# A fitted model's guesses for materials that may not exist

We ran ML-r2SCAN on a learned potential's paths on Ti migration by the vacancy mechanism in Ti2NiB3 (space group Pmmm) (path: the easiest) and found that its migration barrier is 3.16 eV.
We ran ML-HSE06 on a learned potential's paths on S migration by the interstitial mechanism in CuBS2 (space group Pna21) (path: the easiest) and found that its migration barrier is 0.42 eV.
We ran ML-HSE06 on a learned potential's paths on migration of the Sr vacancy in strontium tin oxide Sr2SnO4 (space group Cmce) (ion charge: 2, path: the easiest) and found that its migration barrier is 1.15 eV.
When migration of the Zn vacancy in tetragonal Zn2TiO4 (ion charge: 2, path: the easiest) is calculated with ML-r2SCAN on a learned potential's paths, the migration barrier is 0.25 eV.
We ran ML-r2SCAN on a learned potential's paths on diffusion of interstitial Sr in strontium nitride Sr4N5 (space group Pbam) (path: the easiest) and found that its migration barrier is 0.63 eV.
We ran ML-r2SCAN+rVV10 on a learned potential's paths on Ca migration by the interstitial mechanism in Ca2N (space group R-3m) (path: the easiest) and found that its migration barrier is 0.56 eV.
We ran ML-r2SCAN on a learned potential's paths on migration of the B vacancy in iron boride FeB (space group Pnma) (path: the easiest) and found that its migration barrier is 0.74 eV.
When diffusion of interstitial Ca in calcium hafnium oxide Ca2HfO4 (space group Pnma) (ion charge: 2, path: the easiest) is calculated with ML-r2SCAN on a learned potential's paths, the migration barrier is 0.82 eV.
When diffusion of interstitial O in titanium ruthenium oxide TiRuO4 (space group I4_1md) (path: the easiest) is calculated with ML-r2SCAN on a learned potential's paths, the migration barrier is 0.75 eV.
When migration of the Ba vacancy in barium bismuth tantalum selenide BaBi2Ta2Se9 (space group Cmc2_1) (ion charge: 2, path: the easiest) is calculated with ML-HSE06 on a learned potential's paths, the migration barrier is 1.92 eV.
When migration of the N vacancy in zirconium niobium nitride Zr23NbN12 (space group Pmm2) (path: the easiest) is calculated with ML-r2SCAN on a learned potential's paths, the migration barrier is 2.68 eV.
When Sn migration by the vacancy mechanism in SnGe2O5 (space group P21/c) (charge: 1, path: the easiest) is calculated with ML-HSE06 on a learned potential's paths, the migration barrier is 1.44 eV.
When Ta migration by the interstitial mechanism in NdTaO4 (space group P21/c) (charge: 2, path: the easiest) is calculated with ML-r2SCAN on a learned potential's paths, the migration barrier is 1.65 eV.
When migration of the O vacancy in niobium oxide NbO2 (space group Pnma) (path: the easiest) is calculated with ML-r2SCAN+U on a learned potential's paths, the migration barrier is 0.88 eV.
When migration of the Sb vacancy in TaSbS4 (space group Pnna) (ion charge: 3, path: the easiest) is calculated with ML-r2SCAN on a learned potential's paths, the migration barrier is 1.10 eV.
We ran ML-r2SCAN+rVV10 on a learned potential's paths on diffusion of interstitial P in barium tin phosphide Ba3SnP4 (space group Pbam) (path: the easiest) and found that its migration barrier is 0.81 eV.